Calculated results with some random noise added

formula	symmetry	case	functional	remark	result
monoclinic HfO2	-	Sc-on-Hf substitution as a nearest neighbour of the Ta-on-Hf substitution	approximate HSE06	-	binding energy (positive if they attract) (Sc_Hf(-1) + Ta_Hf(-1) → Sc_Hf–Ta_Hf(-2)) -0.59 eV
α-Al2O3	-	nearest-neighbor pair of Y replacing an Al atom and Ca in place of one Al atom	approximate HSE06	-	binding energy in the neutral charge state 0.4 eV
bixbyite Sc2O3	-	Zr on Sc's site next to a vacancy of Sc	approximate HSE06	the host may rearrange around Zr_Sc–v_Sc(+2); the host may rearrange around v_Sc(+1)	binding energy of the pair in charge state +2 0.32 eV
4H-CSi	-	pair made of a Ga substitutional on Si and a vanadium substitutional on Si	approximate HSE06 hybrid DFT	-	binding energy (positive if they attract) (Ga_Si(-1) + vanadium_Si(-1) → Ga_Si–vanadium_Si(-2)) -0.42 eV
wurtzite GaN	-	nearest-neighbour pair of H at an interstitial site and F substituting for N	approximate HSE06	-	binding energy of the +1 complex 2.18 eV
beta-Ga2O3	-	Si on Ga's site next to interstitial H	approximate HSE06	-	pair binding energy at total charge +2 -0.12 eV
zinc-blende GaAs	-	In atom occupying a Ga site paired with a Zn_Ga substitution	approximate HSE06	-	binding energy (positive if they attract) (between neutral defects) -0.59 eV
rhombohedral LaAlO3	R-3c	substitutional nitrogen on the oxygen sublattice next to a vacancy on the oxygen site	approximate HSE06	-	complex binding energy with E_F at mid-gap 1.01 eV
wurtzite AlN	-	Hf_Al-Ti_Al pair	approximate HSE06	-	binding energy (positive if they attract) (Hf_Al(+1) + Ti_Al(+1) → Hf_Al–Ti_Al(+2)) -0.76 eV
diamond-cubic Ge	Fd-3m	interstitial F and a single In atom replacing Ge on neighbouring sites	approximate HSE06	-	Fermi-level-dependent binding energy at mid-gap 0.24 eV
m-ZrO2	-	F_O substitutional defect and the Cl-on-O substitution side by side	approximate HSE06	-	charge-neutral pair binding energy 0.36 eV
antiferrodistortive SrTiO3	-	interstitial H atom with Na on the Sr sublattice as its nearest neighbour	approximate HSE06	sensitive to the host's soft mode; the perfect host can distort, which the reference lacks	binding energy (positive if they attract) (Fermi level at the conduction band's bottom) -0.02 eV